These calculated values have been blurred a little, so none is exact

Q: What does approximate hybrid DFT (HSE06) give for Cl on O's site next to S on O's site in β-Ga2O3 in C2/m?
A: The transition level above valence band (+3/+1) is 1.56 eV.